{"formula": "ordered MoGe0.5Si0.5", "sg": "P-6m2, no. 187", "case": "(11-20) surface", "xc": "ML-DFT-r2SCAN", "surface energy γ [J/m2]": 2.11}